Estimates for ideal, clean interfaces

[estimated r2SCAN+rVV10] Pd4Se(001)/ZnGeAs2(100) interface (remark: this method failed a lab check: work of separation): ideal work of separation = 2.5 J m-2